Surrogate-model predictions

cubic diamond (C), single B atom replacing C with substitutional Pt on the C site as its nearest neighbour; ML-predicted HSE06; binding energy for B_C(-1) + Pt_C(-2) → B_C–Pt_C(-3): -1.55 eV
litharge-type SnO, Ag occupying one Sn site and Nb at a site normally held by Sn side by side; estimated HSE06; binding energy (positive if they attract) (Ag_Sn(0) + Nb_Sn(+1) → Ag_Sn–Nb_Sn(+1)): 0.23 eV
AlAs (F-43m), Ge migration by the interstitial mechanism, zinc-blende, charge 0; estimated r2SCAN; diffusion barrier: 0.87 eV
ZrO2, Re on interstitial sites in charge state +4, tetragonal; ML-r2SCAN; energy barrier for diffusion (excluding formation): 2.4 eV
ferroelectric orthorhombic HfO2, Na_Hf-Y_Hf complex; ML-predicted HSE06; binding energy of the +1 complex: 0.66 eV
β-Si3N4, Zn occupying one Si site and S on the N sublattice on neighbouring sites; surrogate HSE06; binding energy of the complex formed via S_N(+1) + Zn_Si(-2) → S_N–Zn_Si(-1): 2.1 eV
Y3Al5O12 (Ia-3d), migration of interstitial Zr, garnet, charge +4; ML-predicted r2SCAN; activation energy for migration: 1.62 eV
Pt (Fm-3m), vacancy-assisted Sc on Pt sites (with V_Pt), fcc; ML-estimated r2SCAN; migration enthalpy: 1.4 eV
SiC, As on C moving with a neighbouring V_C [+3], 3C; ML-r2SCAN; diffusion barrier: 6.53 eV
cubic Sc2O3, nearest-neighbor pair of a copper interstitial and fluorine replacing an oxygen atom; ML-HSE06; binding energy of the neutral pair: 1.29 eV
wurtzite GaN, complex of F at a N site and Si on the N site; ML-HSE06; binding energy (positive if they attract) (F_N(+2) + Si_N(+1) → F_N–Si_N(+3)): -0.43 eV
diamond cubic Si (Fd-3m), Zn occupying one Si site with the Mg-on-Si substitution as its nearest neighbour; surrogate HSE06 (remark: shallow levels aren't counted); transition level above valence band (+1/0): 0 eV
Ga2O3 (C2/m), interstitial Au diffusion, β-phase, charge -1; estimated r2SCAN; rate-limiting migration barrier: 0.81 eV
TiN (Fm-3m), Ba_N-V_N pair, rock-salt; ML-r2SCAN; kinetic barrier to long-range diffusion: 3.62 eV
hexagonal BN, 1NN complex of a single Mn atom replacing B with the C_i defect; ML-HSE06; binding energy (positive if they attract) (Mn_B(+1) + C_i(+1) → Mn_B–C_i(+2)): 0.87 eV
corundum (Al2O3), nearest-neighbor pair of germanium in place of one aluminum atom and iron in place of one aluminum atom; estimated HSE06 (remark: shallow levels aren't counted); thermodynamic +2/+1 level above the valence band: 0.65 eV
ZnTe (F-43m), Br on Te's site next to interstitial Ni; ML-predicted HSE06 (remark: shallow levels aren't counted); depth of the +2/+1 level below the CBM: 2.1 eV
orthorhombic YF3, +2 state of Sr on interstitial sites; ML-predicted r2SCAN; energy barrier for diffusion (excluding formation): 1.52 eV
zinc-blende GaP, single F interstitial paired with one Sc atom in place of a host Ga atom at nearest-neighbour distance; ML-HSE06; binding energy of the pair in charge state +1: 0.44 eV
wurtzite ZnO, complex of a Mn interstitial and an extra, interstitial Zn atom; surrogate HSE06 (remark: shallow levels aren't counted); transition level above valence band (+4/+3): 0.83 eV
bixbyite In2O3, interstitial Cl atom paired with Cl at a site normally held by O at nearest-neighbour distance; ML-estimated HSE06; complex binding energy for total charge +2: -0.36 eV
MgO (Fm-3m), Li_Mg-Cu_i pair; surrogate HSE06 (remark: shallow levels aren't counted); thermodynamic +1/0 level above the valence band: 3.03 eV
rutile GeO2, 1NN complex of the Be_i defect with the Ba_Ge substitutional defect; ML-predicted HSE06 (remark: shallow levels aren't counted); thermodynamic +2/+1 level above the valence band: 0.51 eV
zinc-blende GaAs (F-43m), nearest-neighbour pair of a single As vacancy and Y occupying one Ga site; ML-estimated HSE06; fixed-charge binding energy (q = -1): 0.85 eV
Ge (Fd-3m), Se_Ge with a neighbouring V_Ge in charge state -2, diamond-cubic; ML-predicted r2SCAN; rate-limiting migration barrier: 1.3 eV
rutile TiO2 (P42/mnm), Fe_Ti-Zn_Ti pair; ML-estimated HSE06 (remark: shallow levels aren't counted); distance of the +2/+1 level below the conduction band: 3.17 eV
Hf0.5Zr0.5O2 in hafnia's polar orthorhombic form, with Hf and Zr in alternate (001) planes, C_i defect with B on the Zr sublattice as its nearest neighbour; ML-HSE06 (remark: shallow levels aren't counted); CBM-referenced depth of ε(-1/-3): 1.45 eV
rhombohedral LaAlO3, Mo_La-Na_Al complex; estimated HSE06; binding energy, neutral complex from neutral partners: 5.24 eV
BAs (F-43m), interstitial zirconium diffusion, zinc-blende, charge 0; surrogate HSE06; kinetic barrier to long-range diffusion: 2.72 eV